| crystal | space group | method | remark | predicted band gap [eV] |
|---|---|---|---|---|
| NbTlCs3O3Cl3 | R3c | ML-DD-r2SCANH with spin-orbit coupling | - | 6.2 |
| MgV4Zn10·4H2O | P-1 | ML-HSE | - | 0.0 |
| TiGd2Cs2C3O12 | P1 | ML-HSE | - | 4.5 |
| PtPbSe2 | P21/m | ML-HSE | - | 0.3 |
| ZrAg2TeS6 | R3 | ML-HSE | - | 1.3 |
| PbCo3N2 | Cm | ML-HSE | - | 0.0 |
| Ba5CdSe3S3 | P1 | ML-HSE | - | 2.9 |
| Mg4GaPTe4 | Cmc21 | ML-GW (G0W0 from r2SCAN) | - | 2.9 |
| Mg12ZnH12 | C2/c | ML-HSE | - | 0.2 |
| SnH8C8Se4O5 | C2 | ML-HSE | - | 2.7 |
| Cd3Ag6Sb4Se9O3 | R3 | ML-HSE | - | 1.5 |
| Sr3Cl2F4 | Amm2 | ML-HSE | - | 7.4 |
| Nb4WO13 | P1 | ML-HSE | - | 3.3 |
| Hf2SrO5 | P21 | ML-G0W0 with spin-orbit coupling | - | 6.2 |
| Tm2CuSe2O14Te2 | P-1 | ML-HSE | 4f levels left out | 4.3 |
| Bi2In2Lu2Se5O4 | Pm | ML-HSE | - | 1.8 |
| Mg30CuBS32 | P-43m | ML-HSEsol | - | 3.1 |
| Ba2Sr(PO4)2 | R-3m | ML-HSE06 with spin-orbit coupling | - | 7.2 |
| BeZn3Cd2Si6P12 | Cc | ML-HSE | - | 2.1 |
| Y6Te2S | C2/m | ML-HSE | - | 0.0 |
| TlAlNb2BaO8 | C2 | an ML model of an optimally tuned hybrid with spin-orbit coupling | - | 5.1 |
| SnPrCsS3 | I-4 | ML-HSE | 4f levels left out | 2.3 |
| Hg3In2Te6 | C2 | ML-HSE | - | 0.9 |
| Ba2SrSb2 | P-3m1 | ML-HSE | - | 1.0 |
| RuOCl2 | Immm | ML-HSE | - | 1.5 |
| HfP2O7 | P63/m | ML-G0W0 with spin-orbit coupling | - | 9.0 |
| Hf2OsSe4S2 | P3m1 | ML-HSE | - | 0.1 |
| CdMgPrKS4 | P3m1 | ML-HSE | 4f levels left out | 2.9 |
| AgScSi2O8·2H2O | P-1 | ML-HSE | - | 2.6 |
| V4SrK2O12 | P4/nbm | ML-HSE | - | 4.6 |
| PtZnY2Sr2O8 | C2 | ML-HSE | - | 3.8 |
| NbScGe | P4/nmm | ML-HSE | - | 0.0 |